Surrogate-model predictions

Formula  Symmetry  System  Theory  Binding energy of the complex (energy released on pairing) for Fermi level at the conduction band minimum [eV]
β-trisilicon tetranitride  P63/m  beryllium interstitial paired with a sulfur-on-nitrogen substitution (Be(i)–S(N))  ML-predicted hybrid DFT (HSE06)  0.53